Source of all values: a machine-learned model estimating the named method's output, not calculations or measurements. Some random noise has been added.

Checked the ML-r2SCAN dopant segregation energy for a single Bi atom replacing Si at the plane of contact between Mg and Si(110) (remark: an idealized interface) and got -1.76 eV.
In the case of a pair of adjacent defects in HfZrO4 (Pc) comprising Ga at a site normally held by Hf and the Y_Zr substitutional defect, the pairing energy (isolated neutral defects minus neutral pair, positive if bound) from ML-HSE06 is about 0.7 eV.
The entry for a single Sb atom replacing O directly beside an extra B atom between lattice sites in anatase TiO2 records the ML-HSE06 pair binding energy (neutral charge states, negative if unbound) as about 1.1 eV.
[ML-HSE06] The binding energy (energy released when two neutral defects form a neutral pair) for SiGe containing the Pd_Ge substitutional defect and La occupying one Si site as nearest neighbours is 1.89 eV.
With the ML-HSE06 functional, the defect-pair binding energy (all species neutral, positive for attraction) for TiO2 (P42/mnm) containing an extra F atom between lattice sites and one Bi atom in place of a host O atom as nearest neighbours works out to 3.0 eV.
Going by ML-r2SCAN+rVV10, the work of separation after relaxation for the Bi(0001)/HfO2(110) (polar orthorhombic hafnia structure) interface after the addition of Si at a dose of 5.5e14 cm^-2 (remark: this method failed a lab check: a work of adhesion's change between two substrates) should be 1.0 J/m2.
System: Pb(001) on B-ended aluminium diboride-type NbB2(0001) with a sheet density of 7.0e14 C atoms per cm² between them (remark: not checked against measurements); functional: ML-r2SCAN; work of adhesion (energy per area to part the interface into relaxed surfaces, leaving the impurity where the energy is lower): 0.4 J/m².
If ML-HSE06 is used for a defect pair in Si3N4 with an extra Na atom between lattice sites next to interstitial B (remark: all defects neutral), the resulting pair binding energy is 1.6 eV.
For a system consisting of the H_i defect at the interface between GdSi2 (ThSi2 type) and Si(001) (remark: an idealized interface), the ML-r2SCAN segregation energy (best interface site versus semiconductor bulk, negative values favour pile-up) is -1.6 eV.
With exchange and correlation described by ML-r2SCAN, the relaxed work of separation for Pb(001) in contact with calcium hexaboride-type LaB6(111) across an interface containing 8.7 Cl atoms per square nanometre (remark: not checked against measurements) is 0.4 J/m2.
For SiGe (F-43m) with a single Mn interstitial sitting right next to one vanadium atom in place of a host Ge atom, ML-HSE06 gives the association energy (energy released on pairing, with all species neutral) as 2.14 eV.
The relaxed film-substrate work of separation that ML-r2SCAN+rVV10 assigns to TiSi2(111) (C54 structure) coated with Ce(111), with Zr at 11.9 atoms per nm² at the boundary (remark: this method has passed no lab check, and failed one on pairs that react) is about 2.5 J/m2.
[ML-HSE06] The binding energy (drop in energy from two distant neutral defects to one neutral pair) for one Cr atom in an interstitial position paired with one Si atom in place of a host O atom at nearest-neighbour distance in ZrO2 (P21/c) is 2.6 eV.
ML-HSE06 puts the association energy (energy released on pairing, with all species neutral) for one Ru atom in an interstitial position immediately neighbouring the Ta_i defect in rutile SnO2 at 0.43 eV.
Note on one Mn atom in place of a host Si atom next to Zr occupying one Si site in SiGe (F-43m): binding energy (neutral pair relative to its separate neutral parts, positive if bound) with ML-HSE06 is 0.5 eV.
Note on Si containing vanadium at an interstitial site attached to a complex of one vacancy and one Mg on adjoining lattice sites: interstitial trapping energy (energy before capture minus energy after, neutral charge states throughout) with ML-HSE06 is about 2.6 eV.
